Approximate values from a learned model for real and hypothetical materials.

ML-r2SCAN on a learned potential's paths run on Ti2Nb4In3Co3 intermetallic in C2/c, vacancy-mediated niobium self-diffusion, path: the easiest finished: migration barrier = 1.91 eV
ML-r2SCAN on a learned potential's paths run on Cu2TiGa intermetallic in Fm-3m, copper diffusing interstitially, path: the easiest finished: migration barrier = 0.01 eV
ML-r2SCAN on a learned potential's paths run on Sc3Al2Ge2 in Immm, Sc migration by the interstitial mechanism, path: the easiest finished: migration barrier = 0.57 eV
ML-r2SCAN on a learned potential's paths run on Ba2MgRu4Ge4 in Cmcm, Ba migration by the vacancy mechanism, path: the easiest finished: migration barrier = 0.94 eV